Rough figures, taken from calculations and perturbed at random

Within approximate HSE06, the (Mg_Hf + C_O) complex in HfO2 (Pca2_1) (remark: the host may rearrange around C_O(+6); C_O(+6) may not be converged) is found to have a binding energy Eb for C_O•••••• + Mg_Hf′′ -> (C_O–Mg_Hf)•••• (energy cost of separating the pair) of 2.46 eV.